Approximate values from a learned model for materials that may not exist

We ran ML-r2SCAN on Al1 In1 Sm1 Zn1 in C2/m, No. 12 and found that its absorptive part ε<sub>2</sub> of the interband dielectric function averaged from 800 to 2500 nm is 35.1. We ran ML-r²SCAN+rVV10 shifted to the HSE06 gap on Sn14H16MnN2O6 in P21/c and found that its double refraction at long wavelengths is 0.077. When Sr(SH)F in P63mc is calculated with ML-r²SCAN+rVV10, the estimated E<sub>g</sub> (direct) is 4.16 eV. When YTi5Sn2 in Immm is calculated with ML-r2SCAN, the reflectance at 450 nm is 48.8 %.